However they are worded, all statements below give machine-learned estimates of the named method's results, not calculations or measurements. Some random noise has been added.

Method: ML-estimated HSE; property: binding energy of the complex for neutral defects (energy released on pairing); structure: substitutional tungsten neighboring an interstitial lithium atom in Si; value: 1.5 eV.
This section concerns a vacancy of O next to Sc on Si's site in HfSiO4 (I41/amd), whose pair binding energy for neutral defects (> 0 is attractive) in ML-estimated HSE is 4.81 eV.
What does ML-estimated r²SCAN give for the interfacial segregation energy of one gold atom in an interstitial position at the Si (001) face beneath a layer of Hf3Ge2 (U3Si2 type) (remark: an idealized interface)? -2.8 eV.
In ML-estimated r²SCAN, the segregation energy (negative when the best interface site is more stable than a site inside the semiconductor) associated with the P_Si substitutional defect in the interfacial region of alpha-FeSi2/SiGe (001) (remark: an idealized interface) is about -1.18 eV.
Within the ML-estimated HSE approximation, the binding energy (neutral pair from neutral constituents, > 0 is attractive) for Va_O-Y_In in cubic In2O3 takes the value about 0.0 eV.
The association energy (neutral pair from neutral constituents, > 0 is attractive) that ML-estimated HSE assigns to Al on Si's site next to Sb on O's site in HfSiO4 (I41/amd) is 1.99 eV.
ML-estimated r²SCAN dopant segregation energy for the Cu/Ge (001) interface with an interstitial ruthenium atom (remark: an idealized interface): -2.6 eV.
The ML-estimated r²SCAN number for the segregation energy (energy change on moving the dopant from inside the semiconductor to its most stable interface site) of substitutional zinc at the interface that Si (110) forms with Ta (remark: an idealized interface) is -1.6 eV.
Q: What is the ML-estimated r²SCAN dopant segregation energy for the PdSi/Ge (001) heterointerface hosting a single aluminum interstitial (remark: an idealized interface)? A: about -3.6 eV.
The ML-estimated r²SCAN functional places the best-site segregation energy (interface minus semiconductor interior) for a substitutional bismuth atom at the interface between TaS2 (relaxed from COD 9007815) and Si (001) (remark: an idealized interface) at about -1.6 eV.
The ML-estimated r²SCAN relaxed work of separation (cost per unit area of detaching the film, with the impurity on the more favourable face) for an interface holding fluorine impurities at 6.1e14 cm⁻² between Al3Sc (111) and B-terminated aluminium diboride-structured VB2 (0001) (remark: not checked against measurements) is 1.9 J m⁻².
For the Sr-P pair (SrGe–PGe) in diamond-cubic germanium, the pairing energy (positive if bound) for neutral pair from neutral constituents expected from ML-estimated HSE is 2.25 eV.
The ML-estimated r²SCAN data give the interfacial segregation energy for tellurium on the Si sublattice where HfGe meets Si (111) (remark: an idealized interface) as -1.6 eV.
ML-estimated r²SCAN+rVV10 predicts the relaxed work of separation (impurity left on the energetically preferred surface) for the Rh (111)/Hf-terminated orthorhombic perovskite-structured SrHfO3 (101) interface with boron at a coverage of 0.19 ML (remark: this method failed a lab check: a work of adhesion's change between two substrates) to be about 2.4 J m⁻².
Method: ML-estimated r²SCAN; property: interfacial dopant segregation energy; structure: the cobalt interstitial sitting between the RhSn2 (relaxed from COD 1523795) film and the Si (111) surface (remark: an idealized interface); value: about -1.67 eV.
Evaluating the segregation energy for antimony on a host lattice site where TaGe2 (CrSi2 type) meets Si (110) (remark: an idealized interface) with ML-estimated r²SCAN gives about -1.1 eV.
The ML-estimated HSE binding energy of the complex (neutral defects, positive = bound) for a Re–Na defect pair (Re_In–Naᵢ) in CuAu-I ordered In₀.₅Ga₀.₅As (P4̄m2, ordered alloy phase) is 0.1 eV.
